Machine-learning estimates, not calculations

CrB-type nickel monoboride (111)/titanium disilicide (111) [Fddd] | estimated r²SCAN+rVV10 | work of separation: 2.31 J/m²